ML estimates for materials that may not exist (not simulated directly).

| Crystal | Symmetry | Functional | Longitudinal sound speed [km/s] |
|---|---|---|---|
| BaPtFeF7 | P21/c | ML-r2SCAN+U | 3.68 |
| Na4BaAs2 | R-3m | ML-r2SCAN+rVV10 | 3.98 |
| Sc2RhBaIn4 | Amm2 | ML-r²SCAN | 3.82 |
| Ag7NbS6 | Pc | ML-r²SCAN | 3.27 |
| DyFe4In | F-43m | ML-r²SCAN | 4.31 |
| CaCuIrGe2 | I-4m2 | ML-r²SCAN | 4.36 |
| Ba2Mg4InPd3 | P-4m2 | ML-r²SCAN | 3.49 |
| LaZn2As2 | P-3m1 | ML-r²SCAN | 4.24 |